crystal  theory  remark  E_form [eV/atom]
amorphous Ga0.08As0.71S0.21  ML-r²SCAN+D3  a learned potential made the glass  0.0
amorphous silicon yttrium tantalum oxynitride (Y/(Si+Y+Ta) = 0.14, Ta/(Si+Y+Ta) = 0.11, N/(N+O) = 0.25)  ML-r²SCAN  a learned potential made the glass  -2.5
amorphous Si66Ti34 oxide  ML-r²SCAN  a learned potential made the glass  -2.9
amorphous Al19Se42S39  ML-r²SCAN+D3  a learned potential made the glass  -0.3
amorphous Mg79Si14Ta7 oxide  ML-r²SCAN  a learned potential made the glass  -2.9
amorphous Si0.14Te0.86  ML-r²SCAN+D3  a learned potential made the glass  0.1
amorphous Si0.67Y0.29Al0.04O1.835  ML-r²SCAN  a learned potential made the glass  -3.2
amorphous Sb78Ta22 oxynitride with 26% N  ML-r²SCAN  a learned potential made the glass  -1.6
amorphous Ge0.2As0.11Sb0.11Te0.58  ML-r²SCAN+D3  a learned potential made the glass  0.1
amorphous Si79Ga21 oxide  ML-r²SCAN  a learned potential made the glass  -2.8
amorphous Si0.13Sb0.13S0.74  ML-r²SCAN+D3  a learned potential made the glass  -0.3
amorphous silicon tantalum oxynitride (Ta/(Si+Ta) = 0.15, N/(N+O) = 0.09)  ML-r²SCAN  a learned potential made the glass  -2.7